Neural-network predictions for real and hypothetical materials (not first-principles results)

[ML-r2SCAN+rVV10] BaSrPu2Cu2O6 (space group R3, #146): CBM effective mass = 2.27 mₑ
[ML-DFT-r2SCAN] ZnSnAs14 (space group Pnma, #62): CBM effective mass = 0.48 mₑ
[ML-r2SCAN+rVV10] Na4Si3B3O12Br (space group P-43n, #218): CBM effective mass = 0.51 mₑ
[ML-r2SCAN+rVV10] SrAu2GeSe4 (space group Pmm2, #25): CBM effective mass = 0.37 mₑ